Machine-learning estimates, not calculations

ML-estimated r²SCAN+rVV10 run on cubic ZnS (100) covered by cubic BP (110) finished: work of separation = 1.17 J/m²
ML-estimated r²SCAN+rVV10 run on V (110)/SrMoO4 (001) interface (remark: this method failed a lab check: a work of adhesion's change between two substrates) finished: work of separation = 2.7 J/m²
ML-estimated r²SCAN+rVV10 run on orthorhombic IrGe (001) covered by cubic VRh3 (100) finished: work of separation = 4.06 J/m²
ML-estimated r²SCAN+rVV10 run on Pm-3m LaMg(100) on Pm-3m HoMg(100) finished: work of separation = 1.66 J/m²
ML-estimated r²SCAN+rVV10 run on monoclinic InTaO4 (010) covered by cubic IrP3 (100) finished: work of separation = 0.83 J/m²
ML-estimated r²SCAN+rVV10 run on trigonal SnS2 (0001) covered by TiSi2 (010) (Fddd) (remark: this method failed a lab check: work of separation) finished: work of separation = 1.67 J/m²
ML-estimated r²SCAN+rVV10 run on CuPd (110)/W5Si3 (101) interface (remark: this method has passed no lab check, and failed one on pairs that react) finished: work of separation = 3.89 J/m²
ML-estimated r²SCAN+rVV10 run on R-3 MnTiO3(01-12) on Cmc21 Bi2SiO5(100) finished: work of separation = 1.9 J/m²
ML-estimated r²SCAN+rVV10 run on Li(110) on TiAl-ended Ti3AlN(111) (antiperovskite structure) (remark: this method has passed no lab check, and failed one on pairs that react) finished: work of separation = 1.85 J/m²
ML-estimated r²SCAN+rVV10 run on hexagonal YSF (10-10) covered by cubic VFeSb (110) finished: work of separation = 1.45 J/m²
ML-estimated r²SCAN+rVV10 run on monoclinic VS4 (11-1) covered by cubic AlP (110) finished: work of separation = 0.26 J/m²
ML-estimated r²SCAN+rVV10 run on I-42d CuGaSe2(101) on I-42d ZnGeAs2(101) finished: work of separation = 0.63 J/m²